Estimates, from a fitted model

Ag3SbSe3 exhibits an ML-estimated formation enthalpy per atom of -0.20 eV/at.. Reminder to self: ML-estimated formation enthalpy of AuH = 0.25 eV/atom. We study SSr5O8, whose ML-estimated formation energy is -2.93 eV atom⁻¹. Zr2P2S9's room-temperature ML-estimated enthalpy of formation is -0.96 eV/atom. Does anyone have the ML-estimated ΔH_f of ordered Cs0.5Na1.5O handy?
It's -1.38 eV/atom. Update: Ni2Hg3Cl8 ML-estimated energy of formation is -0.9 eV/atom. Correction: the ML-estimated heat of formation of C0.05Hf0.95N0.967 is -1.82 eV atom⁻¹. orthorhombic YP2 (Cmmm, orthorhombic) displays an ML-estimated heat of formation of -1.14 eV/atom.